Predictions of a model fitted to DFT for real and hypothetical materials (not first-principles results):

Calculations on a Ga0.4375Al0.5625P/CdS heterostructure, coherently strained to (001)-oriented InP with ML-HSE06 with spin–orbit coupling (remark: this method failed a lab check) yield a VBO (Al0.5625Ga0.4375P relative to CdS) of 1.01 eV.